Machine-learning estimates, not calculations

formula & symmetry & system & functional & binding energy of the complex formed via B_Hf(-1) + v_Hf(-2) → B_Hf–v_Hf(-3) [eV] \\
\hline
HfO2 & Pca21 & nearest-neighbour configuration of B substituting for Hf and a vacancy left by a missing Hf atom & surrogate HSE06 & 0.86 \\